Approximate values from a learned model for real and hypothetical materials (not simulated directly)

When the Sr(111)–Ga2O3(0001) (corundum type) interface is calculated with ML-r2SCAN+rVV10 (remark: this method failed a lab check), the separation work is 2.15 J/m².

When Cu4La3Pt2 [C2/m] is calculated with ML-r2SCAN, the predicted band gap is 0.00 eV.

We ran ML-r2SCAN+rVV10 on Ba8In2Mg2Se14Zn [P4/m] (remark: without LO-TO splitting) and found that its highest-frequency Γ mode without LO–TO splitting is 285 cm⁻¹.

When AgCd2GaTe4 [I-42m] is calculated with ML-r2SCAN, the valence-band hole effective mass is 0.54 m_0.

When a SeTa(10-11) slab [P-6m2] is calculated with ML-r2SCAN+rVV10, the surface energy is 0.85 J/m².

We ran ML-r2SCAN on Al3Ca2Ru [P63/mmc] and found that its bulk modulus K is 79 GPa.

When Zr on Er's site in ErCuS2 [Pnma] is calculated with ML-DD-RSH-CAM (remark: further charges may be stable; 4f levels left out), the (+/0) donor level above the valence band is 2.12 eV.

We ran ML-r2SCAN on Cu2ScO4 [C2/c] and found that its me* is 1.48 m_0.

When AlF5K2 [Cmcm] is calculated with ML-HSE06, the ε∞ is 1.86.

We ran ML-LDA on a LaNi4Sb2(111) slab [P42/mnm] and found that its vacuum work function is 3.95 eV.

We ran ML-r2SCAN on Zn in hcp Co at 750 K and found that its GB segregation free energy is -0.13 eV.

When ordered Mg1.5Cd1.5Sc2O6 [R-3] is calculated with ML-r2SCAN, the bulk modulus K is 154 GPa.

We ran ML-r2SCAN with HSE06 band edges on Zr2Ni on top of AlGaAs2(110) (remark: this method failed a lab check) and found that its electron injection barrier is 0.72 eV.

When Ca3N2OZn [P4/mmm] is calculated with ML-r2SCAN, the me* is 1.16 m_0.

When the SrO(100) (Fm-3m)/PbZrO3(100) (Pbam) interface, fit 3 is calculated with ML-r2SCAN+rVV10 (remark: this method failed a lab check), the ideal work of separation (W_sep) is 0.74 J/m².

We ran ML-HSE06 + SOC on the In0.125Al0.875N/Mg0.0625Zn0.9375O interface, coherently strained to (10−10)-oriented GaN (remark: this method failed a lab check) and found that its CBO (Mg0.0625Zn0.9375O relative to In0.125Al0.875N) is -0.81 eV.